| Formula | Symmetry | Case | Method | Remark | Result |
|---|---|---|---|---|---|
| cubic Hg₄CoAs₄P₆ | F-43m, #216 | - | ML-r²SCAN+rVV10 | - | density 6.74 g/cm³ |
| orthorhombic Al₂Pd₅Mg | Pbam, #55 | - | ML-DFT (r2SCAN) | - | formation energy with spin-orbit coupling -0.80 eV/atom |
| monoclinic KB₂PO₆ | C2/c, #15 | - | ML-r²SCAN+rVV10 | - | estimated gap slope with log volume -4.14 eV |
| tetragonal Ag₅Gd₄Ba | P4/mmm, #123 | - | ML-DFT (r2SCAN) | - | Debye temperature 182 K |
| Mo3GeB3 | Cmcm | - | ML-DFT (r2SCAN) | - | states at the Fermi level 0.397 per eV per atom |
| LaNiSi2 | Cmcm | - | ML-DFT (r2SCAN) | - | bulk over shear modulus 1.58 |
| WSi₂(001) (I4/mmm)/LaGaO₃(110) (Pnma) interface | - | - | ML-r²SCAN+rVV10 | - | shortest distance across 1.66 Å |
| YN | Fm-3m | - | ML-DFT (r2SCAN) | - | electronic polarisability 5.10 Å³ per formula unit |
| Cmcm BaPd(010) on P63/mmc Ti(10-11) | - | - | ML-r²SCAN+rVV10 | - | shortest distance across 2.61 Å |
| monoclinic Sr₃H₃I₂Br₄ | C2/m, #12 | - | ML-r²SCAN with spin–orbit coupling | - | valence spin splitting 0.00 meV |
| Ba3Al4InAg4Rh | Amm2 | - | ML-DFT (r2SCAN) | - | absorption of a small sphere in water (400 to 700 nm) 21.6 μm²/μm³ |
| In2Cu2NiSn3S11 | C2/m | - | ML-DFT (r2SCAN) | - | highest longitudinal phonon frequency at gamma 356 cm-1 |
| Zn3TeO6 | C2/c | - | ML-DFT (r2SCAN) | - | elastic constant (C33) 231 GPa |
| cubic Cr₉U₂Te₂Se₁₄ | Fd-3m, #227 | - | ML-DFT (r2SCAN) | probably metallic, and in good metals electrons carry most of the heat | minimum lattice thermal conductivity 0.593 W/(m K) |
| Cs8KSe2IBr12 | P1 | - | ML-r²SCAN+rVV10 | - | cohesive energy 2.84 eV/atom |
| orthorhombic ZnNa₂Te₂ | Ibam, #72 | 300 K | ML-r²SCAN+rVV10 | - | median speed (heat carriers) 1.53 km/s |
| CsTi2Cl7 | P2/c | at 300 K | ML-r²SCAN+U+rVV10 | - | lattice thermal conductivity 0.90 W/(m K) |
| Ba24Cu20Si3Pt6 | R3m | - | ML-DFT (r2SCAN) | - | resistivity times mean free path along best axis 47.7 ×10⁻¹⁶ Ω m² |
| CuAsO3F | P-1 | - | ML-r²SCAN shifted to the HSE06 gap | - | birefringence at 589 nm 0.167 |
| monoclinic Sn₂Al₁₄H₂₈Se₁₃O₄ | C2, #5 | - | ML-r²SCAN+rVV10 | - | elastic constant (C12) 14 GPa |
| triclinic Te₂O₃F₂ | P-1, #2 | - | ML-r²SCAN+rVV10 | - | estimated least direct gap slope with log volume 0.77 eV |
| orthorhombic Zn₂Th₂C₃ | Pnnm, #58 | - | ML-DFT (r2SCAN) | - | reflectance (450 nm) 44.2 % |
| orthorhombic Ga₉Pd₂Sr₃ | Immm, #71 | - | ML-DFT (r2SCAN) | - | unscreened plasma energy of free electrons 3.69 eV |
| orthorhombic InZn₅Rh₆ | Immm, #71 | - | ML-DFT (r2SCAN) | - | transverse sound speed 2.79 km/s |